| crystal | space group | system | functional | remark | acceptor ionization energy (-1/0) [eV] |
|---|---|---|---|---|---|
| ZnGaAsS | R3m, #160 | Li substituting for Zn (Li$_\text{Zn}$) | ML-r2SCAN with HSE06 band edges | further charges may be stable | 0.0 |
| TeS3 | P21/c | O on S's site | ML-DFT-HSE06 | further charges may be stable | 1.5 |